Surrogate-model predictions

## h-BN in P63/mmc, As on N's site next to Hf on B's site
ML-DFT-HSE06 results
remark: shallow levels aren't counted
transition level above valence band (+3/+2): 0.24 eV

## carbon in Fd-3m, Te–Sn defect pair (TeC–SnC)
estimated DFT-HSE06 results
remark: shallow levels aren't counted
transition level above valence band (+2/+1): 2.53 eV

## monoclinic ZrO2 in P21/c, Be on Zr's site next to Cl on O's site
estimated DFT-HSE06 results
binding energy (positive if they attract) (Be_Zr(+1) + Cl_O(+2) → Be_Zr–Cl_O(+3)): 2.34 eV

## gallium mononitride, vacancy-mediated Zr diffusion on the Ga sublattice, q = -2
ML-predicted DFT-HSE06 results
migration barrier: 2.45 eV

## Al2O3 in C2/m, W migration by the vacancy mechanism, θ-phase, on Al's site, paired with a vacancy of Al, charge -2
ML-DFT-r2SCAN results
migration barrier: 3.23 eV

## elemental silicon, Mn–Ag defect pair (Mn_i–Ag_Si)
ML-estimated DFT-HSE06 results
binding energy (positive if they attract) (Ag_Si(0) + Mn_i(+1) → Ag_Si–Mn_i(+1)): 1.4 eV

## alpha-quartz germanium(IV) oxide, Ti–Ga defect pair (TiGe–GaGe)
ML-DFT-HSE06 results
remark: shallow levels aren't counted
transition level above valence band (0/-1): 1.59 eV

## gallium(III) antimonide, Sr interstitial migration, q = +2
estimated DFT-r2SCAN results
migration barrier: 1.4 eV

## magnesium monoxide, Ba interstitial migration, q = +2
ML-estimated DFT-HSE06 results
migration barrier: 2.23 eV

## monoclinic hafnium(IV) oxide, Ru interstitial migration, q = +1
ML-DFT-HSE06 results
migration barrier: 3.15 eV

## zinc monoxide, Cl–Ba defect pair (ClO–BaZn)
surrogate DFT-HSE06 results
binding energy (positive if they attract) (between neutral defects): 0.03 eV

## SiC in F-43m, Cr migration by the vacancy mechanism, 3C, on C's site, paired with a vacancy of C, charge 0
ML-predicted DFT-r2SCAN results
migration barrier: 5.54 eV